Estimates for ideal, clean interfaces

Calculations on hexagonal gallium nitride (10-10) with a B2 ErMg(100) overlayer with ML-predicted r2SCAN+rVV10 (remark: this method failed a lab check: work of separation) yield a work of separation of 3 J m-2.
Calculations on tetragonal Ba2HfS4(110) with a cubic strontium fluoride (111) overlayer with ML-predicted r2SCAN+rVV10 yield a work of separation of 0.5 J m-2.
Calculations on rhombohedral trinickel diselenide (01-12) with a monoclinic CuAl(001) overlayer with ML-predicted r2SCAN+rVV10 yield a work of separation of 1.8 J m-2.
With ML-predicted r2SCAN+rVV10, we obtain for the Sr-terminated strontium zirconate (101)/gallium(010) interface (remark: this method failed a lab check: a work of adhesion's change between two substrates) a work of separation of 0.9 J m-2.
With ML-predicted r2SCAN+rVV10, we obtain for hexagonal Ta4AlC3(0001) with a hexagonal palladium silicide (0001) overlayer a work of separation of 4.4 J m-2.
Calculations on hexagonal Hf3Al3C5(0001) with a cubic LaPd3(111) overlayer with ML-predicted r2SCAN+rVV10 yield a work of separation of 3.1 J m-2.
With ML-predicted r2SCAN+rVV10, we obtain for the B-terminated aluminum diboride (0001)/AgMg(110) interface (remark: this method has passed no lab check, and failed one on pairs that react) a work of separation of 2.4 J m-2.
Calculations on fcc rhodium(100) with a tetragonal titanium aluminide (110) overlayer with ML-predicted r2SCAN+rVV10 yield a work of separation of 5.3 J m-2.
Calculations on Pm-3m TiTc(111) on P63/mmc Ti3Al(0001) with ML-predicted r2SCAN+rVV10 yield a work of separation of 4.8 J m-2.
With ML-predicted r2SCAN+rVV10, we obtain for rhombohedral Ca2PI(0001) with a C40 tantalum digermanide (10-11) overlayer (remark: this method failed a lab check: work of separation) a work of separation of 0.3 J m-2.
Calculations on hexagonal YGa2(10-11) with a hexagonal thulium(0001) overlayer with ML-predicted r2SCAN+rVV10 yield a work of separation of 2.5 J m-2.
Calculations on P4/mmm CoPt(100) on Pnma CaSnO3(010) with ML-predicted r2SCAN+rVV10 (remark: this method failed a lab check: work of separation) yield a work of separation of 2.1 J m-2.
With ML-predicted r2SCAN+rVV10, we obtain for C2/m Nb2Se(100) on Cmc21 BaZnF4(010) (remark: this method failed a lab check: work of separation) a work of separation of 0.5 J m-2.
Calculations on cubic magnesium aluminate (111) with a perovskite lanthanum rhodate (110) overlayer with ML-predicted r2SCAN+rVV10 yield a work of separation of 3.8 J m-2.
With ML-predicted r2SCAN+rVV10, we obtain for hexagonal sodium peroxide (0001) with an AlB2-type yttrium disilicide (10-11) overlayer (remark: this method failed a lab check: work of separation) a work of separation of 1 J m-2.
Calculations on cubic rubidium hexachloroplatinate (111) with a scheelite-type zirconium germanate (112) overlayer with ML-predicted r2SCAN+rVV10 yield a work of separation of 0.4 J m-2.